Estimated by a model fitted to DFT

Q: What does ML-predicted r²SCAN+rVV10 give for Pm-3m PrHg(110) on P213 RhSi(110)?
A: The interface separation energy is 2.53 J/m^2.